Mn₃Rh₄Sb (I4/mmm, #139) / ML-r2SCAN / absorption of a small sphere in water (700 to 1350 nm) 5.02 μm²/μm³
Hf₃NiRuPdAl₃ (P6̄, #174) / ML-r2SCAN / absorption of a small sphere in water (700 to 1350 nm) 4.12 μm²/μm³
Ho₄CuZn (I422, #97) / ML-r2SCAN / absorption of a small sphere in water (700 to 1350 nm) 5.03 μm²/μm³
Sr2Pd4InSn (P-3m1) / ML-r2SCAN / absorption of a small sphere in water (700 to 1350 nm) 5.78 μm²/μm³
Ca2Pd3Mg (R-3m) / ML-r2SCAN / absorption of a small sphere in water (700 to 1350 nm) 5.76 μm²/μm³
YRhBe (P6̄2m, #189) / ML-r2SCAN / absorption of a small sphere in water (700 to 1350 nm) 4.93 μm²/μm³
ScCo₆Sn₆ (P6/mmm, #191) / ML-r2SCAN / absorption of a small sphere in water (700 to 1350 nm) 4.83 μm²/μm³
Zr₈Ga₂Pd₃Pt₂ (P3̄m1, #164) / ML-r2SCAN / absorption of a small sphere in water (700 to 1350 nm) 5.05 μm²/μm³